Values estimated by a neural network for known or invented materials (not first-principles results).

| Crystal | Space group | Method | Plasma frequency [eV] |
|---|---|---|---|
| CaNi2Ga | P63/mmc | ML-r²SCAN | 5.17 |
| orthorhombic B4MoTa2Ti3 | Amm2 | ML-r²SCAN | 4.10 |
| trigonal Cu16In8LaY7 | P-3m1 | ML-r²SCAN | 3.35 |
| monoclinic FeH4Pt18Zn3 | C2/m | ML-r²SCAN | 3.48 |
| tetragonal Co8Nb3Rh5Zn | I4/mmm | ML-r²SCAN | 3.12 |
| monoclinic ordered CaGe0.5Si0.5 | P2_1/m | ML-r²SCAN | 2.75 |
| tetragonal As5Fe3GeSi3V4 | P-42m | ML-r²SCAN | 1.78 |
| monoclinic Cu24Mg8Mn3Rh2Zr | C2/c | ML-r²SCAN | 3.02 |
| orthorhombic Al3CoY3 | Cmcm | ML-r²SCAN | 2.35 |
| orthorhombic Cu4GaIn5Li7Mg7Si4 | Pmm2 | ML-r²SCAN | 4.80 |
| BaGeSi3 | I4mm | ML-r²SCAN | 5.36 |
| rhombohedral Co3Si2Sr | R-3 | ML-r²SCAN | 2.58 |
| monoclinic Ga2Pd4Sr | P2_1 | ML-r²SCAN | 3.50 |
| hexagonal AlN2Sc4Y | P-6m2 | ML-r²SCAN | 2.94 |
| orthorhombic IrSn6Y2 | Cmmm | ML-r²SCAN | 4.27 |
| tetragonal Al8Au4SiY | I4/mmm | ML-r²SCAN | 4.47 |
| tetragonal GaPt3Si4Sr2 | P-4m2 | ML-r²SCAN | 4.92 |
| V4Ni5Pd5Pt10 | R-3 | ML-r²SCAN | 2.55 |
| monoclinic Al5LiNi4Zr | P2_1/m | ML-r²SCAN | 3.77 |
| trigonal Al2Ni3ZnZr2 | P3m1 | ML-r²SCAN | 3.42 |
| cubic As3TeZr3 | I-43m | ML-r²SCAN | 2.69 |
| orthorhombic CDy3S2 | Cmce | ML-r²SCAN | 3.76 |
| monoclinic La5O5Se2 | C2/m | ML-r²SCAN | 1.43 |
| monoclinic FePd3Ru | C2/c | ML-r²SCAN | 3.45 |
| Y4HgS2 | Cmcm | ML-r²SCAN | 2.46 |
| tetragonal AlAuLi2S4 | I-42m | ML-r²SCAN | 2.45 |
| rhombohedral B6InLa4Ni2 | R-3m | ML-r²SCAN | 2.61 |
| Sr4Ca8GaAg3Pt2 | P-62m | ML-r²SCAN | 2.30 |
| tetragonal Ca2Ge4Ir3Zn | P-4m2 | ML-r²SCAN | 4.30 |
| monoclinic AlBaSb | C2/m | ML-r²SCAN | 0.95 |
| Y2Pd3NiAs4 | P-4m2 | ML-r²SCAN | 3.75 |
| hexagonal Si3Ti3V2 | P6_3/mcm | ML-r²SCAN | 2.07 |